# Values estimated by a neural network for known or invented materials (not calculations)

ML-HSE06 predicts that orthorhombic Co1 Pd8 Ta1 Zn4 [Cmmm] has a predicted E_gap of 0.00 eV.
ML-HSE06 gives orthorhombic In2 P2 Te1 Zn1 [Imm2] a predicted E_gap of 1.50 eV.
ML-HSE06 gives Pb3O2(MoO4) [P42/mnm] a predicted E_gap of 3.05 eV.
ML-HSE06 gives rhombohedral Ca2 Cs2 Na3 Ni3 Se20 [R-3m] a predicted E_gap of 0.00 eV.
ML-HSE06 gives tetragonal Er6 S21 Si4 Sn2 [I4/mmm] (remark: 4f levels left out) a predicted E_gap of 2.55 eV.
ML-DD-r2SCANH with spin-orbit coupling gives rhombohedral As8 Br4 Co12 H1 I3 Mn4 [R3m] a predicted E_gap of 0.88 eV.
ML-HSE06 gives monoclinic Ge1 Nb2 O3 [C2/m] a predicted E_gap of 0.00 eV.
ML-HSE06 gives CsGa15Bi2Sb6P8 [Cc] a predicted E_gap of 0.75 eV.
ML-HSE06 gives orthorhombic Ba2 Li1 Sb3 [Fmmm] a predicted E_gap of 0.00 eV.
ML-HSE06 predicts that tetragonal Au2 Pd1 Sn1 Te4 [I-42m] has a predicted E_gap of 0.00 eV.
ML-HSE06 predicts that B10H14Cl4 [P21] has a predicted E_gap of 6.08 eV.
ML-HSE06 predicts that tetragonal Be2 Se1 Te1 [P-4m2] has a predicted E_gap of 2.59 eV.